Values estimated by a neural network for real and hypothetical materials (not simulated directly):

[ML-r2SCAN+rVV10 with HSE06 band edges] film of orthorhombic Co2Si(100) on pyrochlore La2Zr2O7(110) (remark: this method failed a lab check): n-type Schottky barrier = 2.0 eV
[ML-r2SCAN+rVV10 with HSE06 band edges] film of tetragonal Co2B(110) on trigonal BeF2(10-10) (remark: this method failed a lab check): n-type Schottky barrier = 4.0 eV
[ML-r2SCAN+rVV10 with HSE06 band edges] film of hexagonal NdGa2(0001) on γ-Sr2GeSe4(010) (remark: this method failed a lab check; 4f levels left out): n-type Schottky barrier = 0.3 eV
[ML-r2SCAN+rVV10 with HSE06 band edges] film of hexagonal Yb3Si5(10-10) on tetragonal BaWO4(101), coincidence cell 3 (remark: this method failed a lab check): n-type Schottky barrier = 1.1 eV
[ML-r2SCAN+rVV10 with HSE06 band edges] film of 1T-PdTe2(0001) on orthorhombic AlO2H(100) (remark: this method failed a lab check): n-type Schottky barrier = 4.5 eV
[ML-r2SCAN+rVV10 with HSE06 band edges] film of cubic LaMg2(111) on cubic ZnS(100), coincidence cell 2 (remark: this method failed a lab check): n-type Schottky barrier = 1.2 eV
[ML-r2SCAN+rVV10 with HSE06 band edges] Pnma Ir2Si(010) on R-3m AgScO2(01-12) (remark: this method failed a lab check): n-type Schottky barrier = 1.4 eV
[ML-r2SCAN+rVV10 with HSE06 band edges] film of hexagonal NbAu2(11-20) on cubic Rb3AuO(110) (remark: this method failed a lab check): n-type Schottky barrier = 0.5 eV
[ML-r2SCAN+rVV10 with HSE06 band edges] film of hexagonal NiAs(10-10) on ilmenite-type CaSnO3(10-14) (remark: this method failed a lab check): n-type Schottky barrier = 1.3 eV
[ML-r2SCAN+rVV10 with HSE06 band edges] film of body-centered tetragonal In(101) on tetragonal CdZnTe2(100) [zincblende (110)] (remark: this method failed a lab check): n-type Schottky barrier = 0.8 eV
[ML-r2SCAN+rVV10 with HSE06 band edges] film of orthorhombic Pd3B(001) on rock-salt MgO(100) (remark: this method failed a lab check): n-type Schottky barrier = 3.7 eV
[ML-r2SCAN+rVV10 with HSE06 band edges] P63/mmc Re(10-11) on Pnma PbBr2(100) (remark: this method failed a lab check): n-type Schottky barrier = 1.3 eV